Surrogate-model predictions

{"compound": "4H-SiC", "system": "Ga-on-C substitution complexed with an In-on-C substitution (Ga_C–In_C)", "method": "ML-predicted HSE", "remark": "shallow levels aren't counted", "(-1/-2) thermodynamic transition level above the valence band edge [eV]": 2.35}
{"compound": "SiO2", "space_group": "No. 154", "system": "V_O-mediated C_O diffusion, α-quartz, +2 charge state", "method": "ML-estimated r²SCAN", "migration barrier [eV]": 3.75}